crystal & space group & system & theory & remark & result \\
\hline
Ga0.13Sb0.31Te0.38Se0.18 glass & - & - & ML-r2SCAN+D3 & a learned potential made the glass & formation energy -0.17 eV/atom \\
amorphous Ta69Hf25Zr6 oxide & - & - & ML-r2SCAN+rVV10 & a learned potential made the glass & density 7.91 g/cm³ \\
PbHf0.25Sn0.75O3/KTa0.25Sb0.75O3 heterostructure on SrSnO3(001) & - & - & an ML model of a dielectric-dependent hybrid + spin-orbit coupling & this method failed a lab check & hole barrier from the first layer into the second 0.98 eV \\
Na4Ag2BiN & Amm2 & neutral Vac_N center, N-rich & ML-r²SCAN & - & formation energy 1.12 eV \\
Sr3Cu4Ag2Te7Pb15S14 & P1 & (111) face & ML-r2SCAN+rVV10 & - & ionization energy 4.53 eV \\
Zn0.5625Cd0.4375Se/In0.9375Ga0.0625As0.25P0.75 on InP(110) & - & - & ML-HSE06 + spin-orbit coupling & this method failed a lab check & electron barrier from the first layer into the second -0.06 eV \\
YN (yttrium(III) nitride) & Fm-3m & Si_N center & ML-DD-RSH-CAM & further charges may be stable & transition level above valence band (0/-1) 1.05 eV \\
CaMg3(CO3)4 & R32 & Al_Mg center & ML-DD-RSH-CAM & further charges may be stable & transition level above valence band (+1/0) 7.81 eV \\
Sc3MnSe3Si2 & P-62m & - & ML-r²SCAN & - & bulk modulus 81 GPa \\
indium arsenide/GaAs0.625Sb0.375 heterostructure on InP(001) & - & - & ML-HSE06 + spin-orbit coupling & this method failed a lab check & hole barrier from the first layer into the second -0.21 eV \\
BaGd2O4 & Pnma & - & ML-r2SCAN, quasi-harmonic to first order & - & mean linear thermal expansion at 300 K by r2SCAN 10.3 10⁻⁶/K \\
In3Ti/a-Al2O3 interface, with 7 O/nm² at the interface & - & - & ML-r²SCAN & a learned potential made the glass & unrelaxed work of separation 2.42 J/m² \\
RaSi3GePbO10 & Pnma & - & ML-HSE06 & - & electronic permittivity 2.87 \\
Fe4Pb3Sn & Pmmn & - & ML-r²SCAN & - & shear modulus 28.2 GPa \\
Al2HfS5 & R3m & Cl_S center, in the growth that favours it most & ML-r2SCAN+rVV10 with HSE06 band edges & further charges may be stable & formation energy with Fermi level in mid gap -0.40 eV \\
Li3Mg5PbBi3 & R3m & - & ML-r²SCAN & without LO-TO splitting & highest zone-center phonon frequency 304 cm-1 \\